Estimated by a model fitted to DFT

formula & space group & system & functional & remark & result \\
\hline
wurtzite GaN & P63mc & Li on Ga's site next to Si on N's site & ML-predicted hybrid DFT (HSE06) & shallow levels aren't counted & E(5+/4+) - E_VBM 0.23 eV \\
m-hafnium dioxide & - & pair made of O-site C and O-site Br & ML-hybrid DFT (HSE06) & shallow levels aren't counted & E(7+/5+) - E_VBM 1.85 eV \\
sinoite (disilicon dinitride oxide) & - & pair made of N-site S and Si-site B & ML-hybrid DFT (HSE06) & shallow levels aren't counted & E(+/0) - E_VBM 0.22 eV \\
β-gallia & - & pair made of an interstitial C atom and Ga-site Mn & surrogate hybrid DFT (HSE06) & shallow levels aren't counted & E(2+/+) - E_VBM 1.84 eV \\
zinc(II) oxide & - & pair made of an interstitial Cr atom and a missing O atom & estimated hybrid DFT (HSE06) & shallow levels aren't counted & E(2+/+) - E_VBM 1.52 eV \\
C & Fd-3m & B on C's site next to interstitial F & ML-predicted hybrid DFT (HSE06) & shallow levels aren't counted & E(-/2-) - E_VBM 1.68 eV \\
diamond cubic Si & Fd-3m & Mg on Si's site next to interstitial H & estimated hybrid DFT (HSE06) & shallow levels aren't counted & E(0/-) - E_VBM 0.32 eV \\
beta-trisilicon tetranitride & - & pair made of an interstitial H atom and N-site I & surrogate hybrid DFT (HSE06) & shallow levels aren't counted & E(+/-) - E_VBM 4.39 eV \\
monoclinic zirconium oxide & - & pair made of an interstitial vanadium atom and an interstitial H atom & ML-predicted hybrid DFT (HSE06) & shallow levels aren't counted & E(2+/+) - E_VBM 3.51 eV \\
2H-tungsten(IV) selenide & - & pair made of W-site Sc and W-site Ga & ML-hybrid DFT (HSE06) & shallow levels aren't counted & E(2-/3-) - E_VBM 1.19 eV \\
theta-aluminium oxide & C2/m & pair made of Al-site Ga and Al-site C & estimated hybrid DFT (HSE06) & shallow levels aren't counted & E(+/0) - E_VBM 4.62 eV \\
hexagonal germanium oxide & - & pair made of a missing Ge atom and Ge-site C & estimated hybrid DFT (HSE06) & shallow levels aren't counted & E(0/-) - E_VBM 3.46 eV \\
aluminium nitride & - & pair made of Al-site Ni and a N-on-Al antisite & ML-predicted hybrid DFT (HSE06) & shallow levels aren't counted & E(+/0) - E_VBM 1.61 eV \\
rutile titania & - & pair made of Ti-site La and O-site F & estimated hybrid DFT (HSE06) & shallow levels aren't counted & E(+/0) - E_VBM 0.45 eV \\
zinc-blende SiGe & - & pair made of Ge-site Pd and Ge-site As, an ordered alloy & ML-hybrid DFT (HSE06) & shallow levels aren't counted & E(+/0) - E_VBM 0.35 eV \\
indium gallium zinc oxide & P2/m & pair made of an interstitial N atom and Ga-site Ba, an ordered alloy & surrogate hybrid DFT (HSE06) & shallow levels aren't counted & E(-/2-) - E_VBM 2.71 eV \\
rhombohedral perovskite lanthanum aluminum oxide & - & pair made of an interstitial F atom and Al-site Zr & ML-estimated hybrid DFT (HSE06) & shallow levels aren't counted & E(+/0) - E_VBM 0.75 eV \\
bixbyite yttrium(III) oxide & - & pair made of an interstitial Ni atom and an interstitial Fe atom & ML-estimated hybrid DFT (HSE06) & shallow levels aren't counted & E(+/0) - E_VBM 3.73 eV \\
3C-carborundum & - & pair made of an interstitial H atom and an interstitial Cu atom & ML-estimated hybrid DFT (HSE06) & shallow levels aren't counted & E(2+/0) - E_VBM 1.1 eV \\
hexagonal La2O3 & P-3m1 & Ca on La's site next to interstitial Na & ML-hybrid DFT (HSE06) & shallow levels aren't counted & E(0/-) - E_VBM 5.28 eV \\
c-indium sesquioxide & - & pair made of In-site Ga and In-site Cd & estimated hybrid DFT (HSE06) & shallow levels aren't counted & E(0/-) - E_VBM 0.92 eV \\
aluminium arsenide & - & pair made of an interstitial O atom and an interstitial F atom & estimated hybrid DFT (HSE06) & shallow levels aren't counted & E(+/-) - E_VBM 0.62 eV \\
zinc-blende GaP & F-43m & Cl on P's site next to Cl on P's site & estimated hybrid DFT (HSE06) & shallow levels aren't counted & E(+/0) - E_VBM 1.6 eV \\
hafnium zirconate & Pc & pair made of an interstitial N atom and a missing Zr atom, an ordered alloy & ML-hybrid DFT (HSE06) & shallow levels aren't counted & E(2+/+) - E_VBM 0.97 eV \\
cubic Sc2O3 & Ia-3 & Mo on Sc's site next to Ta on Sc's site & surrogate hybrid DFT (HSE06) & shallow levels aren't counted & E(2-/3-) - E_VBM 5.62 eV \\
hafnium orthosilicate & I4_1/amd & pair made of Si-site Ti and O-site C & surrogate hybrid DFT (HSE06) & shallow levels aren't counted & E(0/-) - E_VBM 3.58 eV \\
indium(III) phosphide & - & pair made of P-site C and In-site B & ML-estimated hybrid DFT (HSE06) & shallow levels aren't counted & E(2+/-) - E_VBM 0.04 eV \\